Predictions of a model fitted to DFT for known or invented materials.

Sr2Ti3O8 (space group C2/m) by ML-r²SCAN+U → hole mass 2.56 m_e
Na3Fe3(PO4)4 (space group C2/c), (001) surface by ML-r²SCAN+U+rVV10 → surface energy 0.90 J/m2
BaIn2(P2O7)2 (space group P-1) by ML-r²SCAN+U → hole mass 7.2 m_e
Y3Ni5(310) surface (space group Cmcm) by ML-r2SCAN meta-GGA → work function 3.29 eV
Co2Zn3Ge (space group Fd-3m) by ML-r²SCAN+rVV10 → bulk modulus 141 GPa
Hf2TiInN(100) surface (space group P4/mmm) by ML-r2SCAN meta-GGA → work function 3.56 eV
Sc7Ti12Zn4B (space group P4/mmm) by ML-r2SCAN meta-GGA → estimated band gap 0.00 eV
La2NiMnO6 (space group R-3), vacancy-mediated nickel self-diffusion, ion charge: 2, path: the easiest by ML-HSE06 on a learned potential's paths → migration barrier 2.43 eV